# Machine-learning estimates for known or invented materials

Within ML-r2SCAN meta-GGA, orthorhombic Zn2B3Rh5C in Fmmm, No. 69 is found to have an Im(ε) at 633 nm of 20.6.